Estimates from a network trained on simulations for materials that may not exist (not simulated directly)

Within ML-DFT-r2SCAN, Sn2LaNbO6 (100) [C2/m] is found to have a surface energy of 0.2 J/m2.